Surrogate-model predictions

| Compound | Theory | Remark | W_sep [J m⁻²] |
|---|---|---|---|
| TiB (210) (Pnma)/RbCaF3 (100) (Pm-3m) junction | estimated r²SCAN+rVV10 | this method failed a lab check: work of separation | 1.29 |
| TaNi2 (001) (I4/mmm)/Ag2BaS2 (0001) (P-3m1) junction | estimated r²SCAN+rVV10 | this method failed a lab check: work of separation | 1.92 |